- Ca5Au2/AlN (10-10) interface: ML-r²SCAN with HSE06 band edges (remark: this method failed a lab check) n-type Schottky barrier 2.60 eV
- Pd5B2 on InAlAs2(001): ML-r²SCAN with HSE06 band edges (remark: this method failed a lab check) n-type Schottky barrier 0.67 eV
- PtSn/Si (001) interface: ML-r²SCAN with HSE06 band edges (remark: this method failed a lab check) n-type Schottky barrier 0.70 eV
- TiCu2Al/ZnO (0001) interface: ML-r²SCAN with HSE06 band edges (remark: this method failed a lab check) n-type Schottky barrier -0.80 eV
- ErAu/BP (110) interface: ML-r²SCAN with HSE06 band edges (remark: this method failed a lab check; 4f levels left out) n-type Schottky barrier 1.34 eV
- TiB/AlN (0001) interface: ML-r²SCAN with HSE06 band edges (remark: this method failed a lab check) n-type Schottky barrier 2.92 eV
- PtGe/GaN (000-1) interface: ML-r²SCAN with HSE06 band edges (remark: this method failed a lab check) n-type Schottky barrier 1.03 eV
- Pd2As/InGaP2 (001) interface: ML-r²SCAN with HSE06 band edges (remark: this method failed a lab check) n-type Schottky barrier 0.99 eV
- CrB/InAs (001) interface: ML-r²SCAN with HSE06 band edges (remark: this method failed a lab check) n-type Schottky barrier -0.42 eV
- FeAl on AlN(0001): ML-r²SCAN with HSE06 band edges (remark: this method failed a lab check) n-type Schottky barrier 2.59 eV
- PdGa5 on AlN(10-10): ML-r²SCAN with HSE06 band edges (remark: this method failed a lab check) n-type Schottky barrier 2.70 eV
- Ti2Pd3/GaAs (110) interface: ML-r²SCAN with HSE06 band edges (remark: this method failed a lab check) n-type Schottky barrier 0.55 eV